monoclinic Eu₂N₁₁Sc₇ (C2/m, #12), neutral N vacancy, N-rich; ML-DFT (r2SCAN); defect formation energy: -0.08 eV
melt-quenched amorphous cobalt-silicon-boron (52 at.% Co, 11 at.% Si and 37 at.% B); ML-DFT (r2SCAN) (remark: a learned potential made the glass); density: 7.16 g/cm³
monoclinic AsI₅Sr₄ (P2/m, #10); ML-DFT (r2SCAN); energy of formation: -1.89 eV per atom
a-SiO₂/a-HfO₂ interface with V–Mo oxide interlayer (cation ratio 50:50); ML-DFT (r2SCAN) (remark: a learned potential made the glass; this method failed a lab check; the HfO2 is largely crystalline); threshold shift: -0.240 V
Si₀.₂₅Ge₀.₇₅/In₀.₁₂₅Al₀.₆₂₅Ga₀.₂₅As₀.₁₂₅P₀.₈₇₅ heterojunction, coherently strained to (001)-oriented Si₀.₅Ge₀.₅; ML-HSE06 + SOC (remark: this method failed a lab check); electron barrier from the first layer into the second: -0.18 eV
Rh(001) on Ga2O3(0001) (corundum structure); ML-r²SCAN+rVV10 with HSE06 band edges; electron barrier: 1.87 eV
PrAlO3 (R-3); ML-r²SCAN+rVV10 (remark: without LO-TO splitting); top optical phonon: 717 cm⁻¹
melt-quenched amorphous gallium-antimony-sulfur (14 at.% Ga, 10 at.% Sb and 76 at.% S); an ML model of a learned potential; density: 2.97 g/cm³
monoclinic Be₃Fe₂₇Li₂Si₈ (C2, #5), (001) surface plane; ML-DFT-PBEsol; work function: 4.14 eV
monoclinic Bi₂O₅Sn₂ (P2₁/c, #14); ML-r²SCAN+rVV10; energy of formation: -1.43 eV per atom
P-3m1 Ta2C(10-10) on Fm-3m MgO(100); ML-r²SCAN+rVV10 with HSE06 band edges (remark: this method failed a lab check); electron barrier: 2.25 eV
C2/m Ni3Sn4(001) on Fd-3m LaPt2(100), fit 2; ML-r²SCAN+rVV10 (remark: this method failed a lab check); work of separation: 2.56 J/m²
LaNd3Y2S9 (Pc); ML-DFT (r2SCAN); electronic permittivity: 6.94
orthorhombic Cu₂Mn(AsH₃)₄(CAs)₈ (Fdd2, #43); ML-r²SCAN+rVV10; hole mass: 6.5 m_e
orthorhombic GeNbO₆Sc (Pbca, #61); ML-DFT (r2SCAN); mean electron mass: 1.74 electron masses
tetragonal gadolinium ditelluride (GdTe₂) (P4/nmm, #129); ML-r²SCAN+rVV10; energy of formation: -1.40 eV per atom